Estimates from a network trained on simulations for materials that may not exist

According to ML-r2SCAN+rVV10, monoclinic Rb$_{2}$PuI$_{2}$Cl$_{4}$ in C2/m has a m$_{h}$* of 2.4 m_e.
At the ML-r2SCAN+rVV10 level, V(OH)F in R3m shows a m$_{h}$* of 11 m_e.
At the ML-DFT-r2SCAN level, rhombohedral Ba$_{3}$BSbO$_{6}$ in R$\bar{3}$c shows a m$_{h}$* of 2.3 m_e.
According to ML-r2SCAN+U+rVV10, monoclinic TlPbCuSiO$_{4}$ in Pc has a m$_{h}$* of 4 m_e.